amorphous Se-Te-Ge-Si (35 at.% Te, 19 at.% Ge and 10 at.% Si, balance Se) | ML-r2SCAN+D3 (remark: a learned potential made the glass) | ΔEf -0.1 eV/atom
Ti4NSi7 (space group I212121) | ML-r2SCAN meta-GGA (remark: without LO-TO splitting) | ω_max(Γ) 548 cm^-1
As2 Fe18 H32 Mn1 N2 O8 (space group P-1) | ML-r2SCAN+rVV10 | electron band mass 7 mₑ
copper gold silicide Cu8Au2Si (space group C2/m) | ML-PBEsol+SOC | ρ(300 K) 7 uOhm cm
Mg1 N5 P1 Sn1 Zn2 (space group P21), nitrogen antisite on the phosphorus site (N_P) | ML-r2SCAN with HSE06 band edges (remark: further charges may be stable) | E(0/1+) - E_VBM 1.3 eV
As1 Pt1 S1 (space group P213), (100) facet | ML-r2SCAN meta-GGA | r²SCAN adsorption energy of H -0.3 eV
amorphous Zr50Ta25Si14Y11 oxide | ML-r2SCAN+rVV10 (remark: a learned potential made the glass) | E 112 GPa
In2HfF11 (space group Ibam) | ML-r2SCAN meta-GGA | effective mass of a hole (m*h) 10 mₑ
Ge1 O8 Zr3 (space group I-42m), zirconium self-interstitial (Zr_i) | ML-DD-RSH-CAM (remark: further charges may be stable) | E(0/1+) - E_VBM 5.2 eV
amorphous titanium aluminum zirconium niobium oxide (Al/(Ti+Al+Zr+Nb) = 0.25, Zr/(Ti+Al+Zr+Nb) = 0.13, Nb/(Ti+Al+Zr+Nb) = 0.08) | ML-r2SCAN+rVV10 (remark: a learned potential made the glass) | density 4.1 g/cc
B3 Cu6 Ga3 Mg2 S12 Se2 (space group I-4), at 300 K | ML-r2SCAN+rVV10 | κ_lat without phonon-isotope scattering 5 W/mK
Al3Sc(111) coating on K2NiF4-type Sr2TiO4(001) | ML-r2SCAN+rVV10 with HSE06 band edges | electron injection barrier -0.1 eV
La6Pd2Cu intermetallic (space group C2/m) | ML-r2SCAN+rVV10 | plasma energy ħω_p 2.7 eV
Ba3PO2N2H (space group Pnma) | ML-r2SCAN meta-GGA | heat of formation -1.9 eV/atom
amorphous Al0.9Ti0.1O1.55 on 4H-SiC | ML-r2SCAN with hybrid band edges (remark: a learned potential made the glass; this method failed a lab check) | CBM of Al0.9Ti0.1O1.55 relative to 4H-SiC 0.7 eV
single-layer PtTe2 contacted by TiS2 | ML-r2SCAN+rVV10 with HSE06 band edges (remark: this method failed a lab check) | electron injection barrier 1.0 eV
zirconium vanadium oxide Zr18V2O41 (space group P-1) | ML-r2SCAN+U (remark: without LO-TO splitting) | ω_max(Γ) 836 cm^-1
PbTe(100)/SnO(001) | ML-r2SCAN+rVV10 with HSE06 band edges | VBM of PbTe relative to SnO -0.3 eV
W(110) on AlN(11−20) (wurtzite structure) | ML-r2SCAN+rVV10 with HSE06 band edges | electron injection barrier 2.7 eV
thallium calcium actinium selenide Tl3Ca2AcSe6 (space group I212121) | ML-r2SCAN+rVV10 | predicted bandgap 0.7 eV
amorphous silicon aluminum germanium tantalum oxide (Al/(Si+Al+Ge+Ta) = 0.19, Ge/(Si+Al+Ge+Ta) = 0.09, Ta/(Si+Al+Ge+Ta) = 0.04) | ML-r2SCAN+rVV10 (remark: a learned potential made the glass) | density 2.6 g/cc
silver tungsten sulfide (space group I-42m), at 300 K | ML-r2SCAN meta-GGA | κ_lat without phonon-isotope scattering 1.8 W/mK
beryllium aluminum tin nitride BeAl2Sn2N4 (space group P21) | ML-r2SCAN+rVV10 | shear modulus G 66 GPa
In0.4375Ga0.5625As0.3125P0.6875/InAs heterostructure, pseudomorphic on InP(110) | ML-HSE06+SOC (remark: this method failed a lab check) | VBM of In0.4375Ga0.5625As0.3125P0.6875 relative to InAs -0.4 eV